Estimated by a model fitted to DFT

Within ML-HSE06, As on Hf's site next to In on Hf's site in HfZrO4 in Pc (an ordered alloy) is found to have a pairing energy (positive if bound) for (As(Hf)-In(Hf))^{••} from As(Hf)^{•} + In(Hf)^{•} of 0.27 eV.

Within surrogate HSE06, a pair made of a Li substitutional on Al and a Li interstitial defect in α-Al2O3 is found to have a pairing energy (positive if bound) for neutral defects of 7.98 eV.

A pair made of a P substitutional on N and a Fe interstitial defect in wurtzite GaN was studied in ML-predicted HSE06, where its pairing energy (positive if bound) for Fermi energy at the conduction band edge equals 0.23 eV.

A pair made of an As substitutional on Hf and a Lu substitutional on Hf in polar orthorhombic HfO2 in Pca21, no. 29 was studied in ML-estimated HSE06, where its pairing energy (positive if bound) for Fermi energy at mid-gap equals 0.37 eV.

Within ML-HSE06, Ag on In's site next to Zn on In's site in bixbyite In2O3 in Ia-3 is found to have a pairing energy (positive if bound) for (Ag(In)-Zn(In))′′ from Ag(In)′ + Zn(In)′ of -0.01 eV.

Within ML-predicted HSE06, a pair made of a Sc substitutional on Si and a Cu interstitial defect in 4H-SiC in P63mc, no. 186 is found to have a pairing energy (positive if bound) for Fermi energy at the conduction band edge of 0.12 eV.

A pair made of a N substitutional and a Fe interstitial defect in diamond-cubic Ge in Fd-3m, no. 227 was studied in estimated HSE06, where its pairing energy (positive if bound) for Fermi energy at the valence band edge equals 0.72 eV.